{"compound": "amorphous Ta54Al27La12Si7 oxide", "method": "ML-r2SCAN+rVV10", "remark": "a learned potential made the glass", "bond length (mean) [Å]": 2.004}
{"compound": "glassy B0.64Al0.2In0.16O1.5", "method": "ML-r2SCAN+rVV10", "remark": "a learned potential made the glass", "bond length (mean) [Å]": 1.676}
{"compound": "amorphous Ti87P5N8 at 2.814 g/cm³", "method": "ML-r2SCAN+rVV10", "remark": "a learned potential made the glass", "bond length (mean) [Å]": 2.469}
{"compound": "amorphous Ca55Mo28Al17 oxynitride with 39% N", "method": "ML-r2SCAN+rVV10", "remark": "a learned potential made the glass", "bond length (mean) [Å]": 2.245}
{"compound": "amorphous Zn59Hf23W18 oxide", "method": "ML-r2SCAN+rVV10", "remark": "a learned potential made the glass", "bond length (mean) [Å]": 1.993}
{"compound": "melt-quenched amorphous Fe0.76Co0.21Nb0.03", "method": "ML-r2SCAN", "remark": "a learned potential made the glass", "bond length (mean) [Å]": 2.589}
{"compound": "glassy Ga0.09Te0.54Se0.07S0.3", "method": "ML-r2SCAN+rVV10", "remark": "a learned potential made the glass", "bond length (mean) [Å]": 2.556}
{"compound": "glassy Si0.46Hf0.28Ta0.26O2.13", "method": "ML-r2SCAN+rVV10", "remark": "a learned potential made the glass", "bond length (mean) [Å]": 1.863}
{"compound": "amorphous Si52B48 oxynitride with 50% N", "method": "ML-r2SCAN+rVV10", "remark": "a learned potential made the glass", "bond length (mean) [Å]": 1.575}
{"compound": "glassy aluminum hafnium oxynitride (Hf/(Al+Hf) = 0.23, N/(N+O) = 0.4)", "method": "ML-r2SCAN+rVV10", "remark": "a learned potential made the glass", "bond length (mean) [Å]": 1.925}
{"compound": "glassy silicon aluminum boron oxynitride (Al/(Si+Al+B) = 0.19, B/(Si+Al+B) = 0.06, N/(N+O) = 0.48)", "method": "ML-r2SCAN+rVV10", "remark": "a learned potential made the glass", "bond length (mean) [Å]": 1.703}
{"compound": "amorphous W47Pt36Si14Ni3", "method": "ML-r2SCAN", "remark": "a learned potential made the glass", "bond length (mean) [Å]": 2.772}
{"compound": "glassy Hf0.19Ge0.4P0.13S0.28", "method": "ML-r2SCAN+rVV10", "remark": "a learned potential made the glass", "bond length (mean) [Å]": 2.463}
{"compound": "glassy Te0.48Ti0.31W0.21O2.21", "method": "ML-r2SCAN+rVV10", "remark": "a learned potential made the glass", "bond length (mean) [Å]": 1.921}
{"compound": "melt-quenched amorphous Zr0.72B0.25C0.03", "method": "ML-r2SCAN", "remark": "a learned potential made the glass", "bond length (mean) [Å]": 2.942}
{"compound": "amorphous Sn11Sb11Se35Te43", "method": "ML-r2SCAN+rVV10", "remark": "a learned potential made the glass", "bond length (mean) [Å]": 2.727}
{"compound": "glassy Si0.35Zr0.25Hf0.23Nb0.17O2.08", "method": "ML-r2SCAN+rVV10", "remark": "a learned potential made the glass", "bond length (mean) [Å]": 1.951}
{"compound": "glassy aluminum hafnium zirconium oxynitride (Hf/(Al+Hf+Zr) = 0.22, Zr/(Al+Hf+Zr) = 0.22, N/(N+O) = 0.44)", "method": "ML-r2SCAN+rVV10", "remark": "a learned potential made the glass", "bond length (mean) [Å]": 2.000}
{"compound": "glassy Hf0.52K0.17Si0.16Ti0.15O1.74", "method": "ML-r2SCAN+rVV10", "remark": "a learned potential made the glass", "bond length (mean) [Å]": 2.177}
{"compound": "glassy Ge0.45Si0.13Te0.42", "method": "ML-r2SCAN+rVV10", "remark": "a learned potential made the glass", "bond length (mean) [Å]": 2.581}
{"compound": "amorphous W20Si21Se59", "method": "ML-r2SCAN+rVV10", "remark": "a learned potential made the glass", "bond length (mean) [Å]": 2.391}
{"compound": "amorphous H42B33Si25 at 2.020 g/cm³", "method": "ML-r2SCAN+rVV10", "remark": "a learned potential made the glass", "bond length (mean) [Å]": 1.971}
{"compound": "glassy Zn0.61Ge0.29In0.1O1.34", "method": "ML-r2SCAN+rVV10", "remark": "a learned potential made the glass", "bond length (mean) [Å]": 1.952}
{"compound": "glassy Ge0.11As0.26Se0.63", "method": "ML-r2SCAN+rVV10", "remark": "a learned potential made the glass", "bond length (mean) [Å]": 2.410}
{"compound": "amorphous Co92B8", "method": "ML-r2SCAN", "remark": "a learned potential made the glass", "bond length (mean) [Å]": 2.461}
{"compound": "glassy Zr0.62Al0.21La0.17O1.81", "method": "ML-r2SCAN+rVV10", "remark": "a learned potential made the glass", "bond length (mean) [Å]": 2.158}
{"compound": "amorphous Ta38W37Cu25 oxide", "method": "ML-r2SCAN+rVV10", "remark": "a learned potential made the glass", "bond length (mean) [Å]": 1.958}
{"compound": "amorphous Al78Zr12Hf8Pb2 oxide", "method": "ML-r2SCAN+rVV10", "remark": "a learned potential made the glass", "bond length (mean) [Å]": 1.906}
{"compound": "melt-quenched amorphous Fe0.64Zr0.05B0.31", "method": "ML-r2SCAN", "remark": "a learned potential made the glass", "bond length (mean) [Å]": 2.439}
{"compound": "glassy Al0.75Hf0.22Nb0.03O1.64", "method": "ML-r2SCAN+rVV10", "remark": "a learned potential made the glass", "bond length (mean) [Å]": 1.900}
{"compound": "amorphous Cu65Te18Li17 oxide", "method": "ML-r2SCAN+rVV10", "remark": "a learned potential made the glass", "bond length (mean) [Å]": 2.044}
{"compound": "melt-quenched amorphous 32.5La2O3–59.6HfO2–7.9MgO (mol%)", "method": "ML-r2SCAN+rVV10", "remark": "a learned potential made the glass", "bond length (mean) [Å]": 2.301}